These calculated values have been blurred a little, so none is exact.

The E<sub>c</sub> − E<sub>F</sub> at the interface for TaRu on a 6H-SiC(000-1) substrate (remark: this method failed its lab check), according to approximate r2SCAN with HSE06 band edges, is about 0.37 eV.
The short answer is that the approximate r2SCAN (-/2-) thermodynamic transition level above the valence band edge for Li on Zn's site next to interstitial F in InGaZnO4 (P2/m, an ordered alloy) (remark: Li_Zn–F_i can rearrange into a lower defect) is about 0.8 eV.
Next is an interfacial N_Ge or N_Si defect in the Ge/Si(001) heterostructure (1.69×10¹⁴ atoms/cm²) (remark: another sort of site lies lower), where approximate r2SCAN puts the total energy with the impurity replacing Ge in the interior of Ge minus that with it at the main interface site at about 0.5 eV.
Method: approximate r2SCAN; property: lowest calculated energy vs. the NN pair (charge +1, separation 3.76 Å); structure: the B-vacancy pair (BSi–VO) in N<sub>2</sub>OSi<sub>2</sub> (Cmc2<sub>1</sub>); value: about 2.8 eV.
The approximate r2SCAN functional places the (0/2-) thermodynamic transition level above the valence band edge for the vacancy-vacancy pair (VAs–VGa) in CuAu-I ordered In<sub>0.5</sub>Ga<sub>0.5</sub>As (compositionally ordered alloy) at about -0.08 eV.
Using approximate r2SCAN (Ansatz, on VASP's structure, cutoff ev: 600), we find that the n-SBH change for a-Co<sub>0.50</sub>Si<sub>0.50</sub>/Si interface model 2 with As_Si in plane 4 (site 2, 4 Si in the first shell) is -0.8 eV.
Q: What is the approximate r2SCAN (+/-) thermodynamic transition level above the valence band edge for the As-S pair (AsGa–SAs) in zinc-blende AsGa (F-43m) (remark: at or just beyond a band edge in HSE06)? A: 1.7 eV.
Method: approximate HSE06; property: pairing energy for neutral defects (positive if bound); structure: the N-H pair (N<sub>O</sub>–H<sub>i</sub>) in alpha-Al<sub>2</sub>O<sub>3</sub>; value: 5.4 eV.
The entry for Ga migration by the interstitial mechanism in YOF (R-3m, rhombohedral, charge +1) records the approximate r2SCAN migration energy for two-dimensional diffusion in the (0 0 1) plane as about 1.6 eV.
For the pairing energy for B<sub>Mg</sub><sup>2-</sup> + F<sub>O</sub><sup>+</sup> → (B<sub>Mg</sub>–F<sub>O</sub>)<sup>-</sup> (positive if bound) for the B-F pair (BMg–FO) in rock-salt MgO (remark: B_Mg–F_O can rearrange into a lower defect; some electrons of B_Mg(-2) may be the host's own), the approximate PBE0 value is about 2.0 eV.
The migration energy for two-dimensional diffusion in the (0 0 1) plane obtained with approximate r2SCAN for Pd<sub>i</sub> diffusion in wurtzite GaN (neutral) is 0.7 eV.
If you need the E<sub>b</sub>(sol–vac) (attraction positive) for W migration by the vacancy mechanism in Al (Fm-3m, fcc, on Al's site, paired with a vacancy of Al), approximate r2SCAN gives 0.02 eV.
For the Ru–vacancy pair moving on the Ir sublattice in fcc Ir, the approximate r2SCAN energy barrier for three-dimensional migration is 2.15 eV.
